{"formula": "Tl2TiTa2WO11", "sg": "C2/c", "case": "Ti vacancy", "xc": "ML-HSE06", "remark": "further charges may be stable", "(0/+) charge transition level above the VBM [eV]": 0.63}
{"formula": "Tl(HCO2)3", "sg": "R3m", "xc": "ML-r2SCAN", "ε(0)": 7.8}
{"formula": "Hf3O5", "sg": "C2/c", "xc": "ML-PBEsol+U", "ε(0)": 22.4}
{"formula": "In0.74Al0.14W0.12O1.68 glass", "xc": "ML-r2SCAN", "remark": "a learned potential made the glass", "static k value": 16.0}